According to ML-r²SCAN, orthorhombic ScNiSb (space group Pnma, orthorhombic) has an elastic modulus of 138 GPa. At the ML-HSE06 level, rhombohedral CsTaWO6 (space group R3m, rhombohedral) shows a normal-incidence reflectivity from ε∞ of 0.119. According to ML-r²SCAN shifted to the HSE06 gap, LuMg2Ga5N6 (space group I-42d) has a direct absorption onset at α = 1 μm⁻¹ of 1.90 eV. At the ML-HSE06+D3 level, rhombohedral GdGe26Si26Sb (space group R3m, rhombohedral) shows a mass per unit volume of 4.22 g cm⁻³. At the ML-r²SCAN+rVV10 level, orthorhombic YbAgS2 (space group P2_12_12_1, orthorhombic) shows a cohesive energy including spin-orbit coupling of 4.29 eV per atom. According to ML-r²SCAN, Ca8Mg9Cu6SiPt3 (space group C2/m) has an interband part of Im ε(ω) at a photon energy of 1.5 eV of 17.3. At the ML-r²SCAN+rVV10 level, tetragonal NaMg2AlS4 (space group I-42m, tetragonal) shows a predicted smallest valence-to-conduction band separation at the same k-point of 4.07 eV. According to ML-r²SCAN+U shifted to the HSE06 gap, La3CoSe6 (space group Cmc21) has an Abbe number of 7.7. According to ML-r²SCAN, Pt2RhPd (space group P4/mmm) has an interband part of Im ε(ω) at a photon energy of 1 eV of 61. At the ML-r²SCAN+rVV10 level, the Th (111) (Fm-3m)/BaO2 (001) (I4/mmm) interface shows an interface dipole of 0.23 eV. According to ML-r²SCAN with HSE06 band edges, C on O's site in HfO2 (space group Pca21) (in the growth that favours it most) (remark: further charges may be stable) has a formation energy (charge +1, Fermi level at VBM) of 1.57 eV. At the ML-r²SCAN level, rhombohedral MgIn2SnO6 (space group R3, rhombohedral) shows an αe of 1.13. At the ML-r²SCAN level, hexagonal FeAg2Pd6Rh3 (space group P-6, hexagonal) shows a mean imaginary part of the interband dielectric function from 800 to 2500 nm of 59.7. According to ML-r²SCAN, tetragonal VCrNi6 (space group P4/mmm, tetragonal) has a g(EF) of 0.76 per eV per atom. At the ML-r²SCAN+rVV10 level, YGa6SbSe7S6 (space group Ama2) shows a stiffness coefficient c44 of 13.4 GPa. At the ML-r²SCAN+rVV10 level, Cs2OsBr5Cl (space group I4mm) shows a first-order pressure coefficient of the electronic gap of -39 meV/GPa. At the ML-r²SCAN level, cubic CaYZnIn (space group F-43m, cubic) shows an interband part of Im ε(ω) at a photon energy of 1.5 eV of 14.4. According to ML-r²SCAN, rhombohedral BaAgCuZn (space group R3m, rhombohedral) has an interband part of Im ε(ω) at a photon energy of 2 eV of 7.7. According to ML-r²SCAN, VCrSi2 (space group R-3m) has an elastic anisotropy index Aᵁ of 0.39. According to ML-r²SCAN, orthorhombic Ti4Te3As8PSe3 (space group Pccm, orthorhombic) has a maximum phonon gap of 20 cm-1. According to ML-r²SCAN, orthorhombic AgPdAsSe2 (space group Cmc2_1, orthorhombic) has a ΘD of 194 K. According to ML-r²SCAN, tetragonal Ca2ScSi5Rh9 (space group P4_222, tetragonal) has a 400–700 nm absorption cross section per volume of a sphere in water in the small-particle limit of 16.2 μm²/μm³. At the ML-r²SCAN+rVV10 with HSE06 band edges level, the KBiS2 (10-11) (R-3m)/CuInS2 (101) (I-42d) heterojunction shows an Ec(KBiS2) - Ec(CuInS2) of -0.02 eV. According to ML-r²SCAN, trigonal In2Ga5Ni5Sn2W8 (space group P3m1, trigonal) has an interband part of Im ε(ω) at a photon energy of 0.75 eV of 25.7.